Properties predicted by machine learning (not calculations):

ML-r2SCAN meta-GGA run on BaSrLaScSb₂O₁₀ in C2/m, no. 12 finished: predicted E_gap = 3.82 eV
ML-r2SCAN meta-GGA run on RbCr₂Pa₃O₁₁ in Pn3̄, no. 201 finished: shear modulus G = 82 GPa